Neural-network predictions for known or invented materials (not calculations).

GeS (germanium monosulfide) [Cmc2_1], (100) facet; ML-r²SCAN+rVV10; scalar surface stress ½ Tr f (positive if tensile): 0.18 N/m
F6 K4 Mg1 [R-3c]; ML-r²SCAN+rVV10; m_e* along c: 0.57 m₀
TiBiS2 [C2/c]; ML-DFT (r2SCAN); average interband contribution to Im(ε) in the 800–2500 nm range: 19.2
Ag2 F6 Fe1 Ga1 [P1]; ML-r²SCAN+U shifted to the HSE06 gap; ideal solar cell efficiency η (thickness L = 0.5 μm, direct absorption): 6.6 %